1. CaNi5Al7 [Imm2]: ML-r²SCAN longitudinal acoustic velocity 7.06 km s⁻¹
2. YCoAl5O10 [P21/c, #14]: ML-r2SCAN+U longitudinal acoustic velocity 8.66 km s⁻¹
3. Lu2In [P63/mmc, #194]: ML-r²SCAN longitudinal acoustic velocity 3.35 km s⁻¹
4. Ho2Rh2TlO4S2 [I4/mmm, #139]: ML-r2SCAN+rVV10 longitudinal acoustic velocity 4.30 km s⁻¹